According to ML-r2SCAN+rVV10, the iridium(111)/fluorite-structured nickel disilicide (111) interface (remark: this method failed a lab check) has a work of separation of 4.0 J/m².